Values estimated by a neural network for possibly hypothetical materials.

rhombohedral Cs2F6FeK (01-12) [R-3m]
functional: ML-r2SCAN+U
ionisation energy: 5.70 eV

Y4Bi2O9 [P-3m1], (0001) surface
functional: ML-r²SCAN
ionisation energy: 4.56 eV

SbBrF2 [Pca21], (102) surface
functional: ML-r2SCAN+rVV10
ionisation energy: 7.22 eV

monoclinic La3SbSe4Sr (31-1) [Cm]
functional: ML-r2SCAN+rVV10
ionisation energy: 4.22 eV

tetragonal Al3CuSe2Te2 (100) [P-4m2]
functional: ML-r2SCAN+rVV10
ionisation energy: 5.21 eV

orthorhombic NaSTl (100) [Pnma]
functional: ML-r2SCAN+rVV10
ionisation energy: 4.04 eV

La2ZnPbO6 [P21/c], (011) surface
functional: ML-r²SCAN
ionisation energy: 5.29 eV

tetragonal Ag2O2Sr (100) [I41/amd]
functional: ML-r2SCAN+rVV10
ionisation energy: 4.29 eV

rhombohedral Ca18HgO27Sr8 (01-15) [R-3m]
functional: ML-r2SCAN+rVV10
ionisation energy: 3.63 eV

tetragonal Mg2SnSrTe4 (100) [I4/mmm]
functional: ML-r²SCAN
ionisation energy: 4.23 eV

rhombohedral AlCLi (0001) [R-3m]
functional: ML-r²SCAN
ionisation energy: 2.38 eV

cubic BiNSr3 (110) [Pm-3m]
functional: ML-r²SCAN
ionisation energy: 1.74 eV

monoclinic HgO4Sm2 (001) [C2/m]
functional: ML-r²SCAN
remark: 4f levels left out
ionisation energy: 6.22 eV

CeCdAs2O8 [I-4m2], (001) surface
functional: ML-r2SCAN+U
ionisation energy: 7.86 eV

LaCaB3O7 [P21/m], (012) surface
functional: ML-r2SCAN+U
ionisation energy: 6.32 eV

rhombohedral Ba3O9Y4 (01-12) [R-3]
functional: ML-r²SCAN
ionisation energy: 4.06 eV

hexagonal GdH3S3 (10-10) [P63/m]
functional: ML-r2SCAN+rVV10
ionisation energy: 5.96 eV

orthorhombic Be3SSe2 (100) [Imm2]
functional: ML-r2SCAN+rVV10
ionisation energy: 6.39 eV

tetragonal CrO4Os (211) [I41md]
functional: ML-r2SCAN+U
ionisation energy: 5.75 eV

BaSm2Te4 [Pnma], (100) surface
functional: ML-r²SCAN
remark: 4f levels left out
ionisation energy: 4.61 eV

monoclinic Ba2Cu2NpS5 (110) [C2/m]
functional: ML-r²SCAN
ionisation energy: 4.35 eV

tetragonal Cs2H2O4Zr (001) [P42/mcm]
functional: ML-r²SCAN
ionisation energy: 4.14 eV

CuHgF4 [P21/c], (11-1) surface
functional: ML-r²SCAN
ionisation energy: 7.47 eV

AcVO4 [I41/amd], (100) surface
functional: ML-r²SCAN
ionisation energy: 7.09 eV

hexagonal Ga3InS4 (20-21) [P63/mmc]
functional: ML-r2SCAN+rVV10
ionisation energy: 5.78 eV

monoclinic Ba2Bi2O5 (100) [P21/m]
functional: ML-r²SCAN
ionisation energy: 5.12 eV

monoclinic Na2Re3S6 (11-1) [C2/c]
functional: ML-r2SCAN+rVV10
ionisation energy: 4.57 eV

Bi4Te3Se3 [Cm], (001) surface
functional: ML-r²SCAN
ionisation energy: 5.59 eV

monoclinic GeNiO3 (001) [C2/m]
functional: ML-r2SCAN+U
ionisation energy: 6.67 eV

orthorhombic Al3As3BeSe (010) [Pmn21]
functional: ML-r²SCAN
ionisation energy: 5.54 eV

Rb2CeO3 [C2/m], (010) surface
functional: ML-r2SCAN+rVV10
ionisation energy: 3.19 eV

rhombohedral AgO3Ta (01-12) [R-3]
functional: ML-r²SCAN
ionisation energy: 6.13 eV